Surrogate-model predictions

Task: estimate the ML-predicted r2SCAN+rVV10 result for a Sn(100)/W2B(101) stack (remark: this method has passed no lab check, and failed one on pairs that react).
Answer: ideal work of separation (W_sep) 2.9 J m⁻²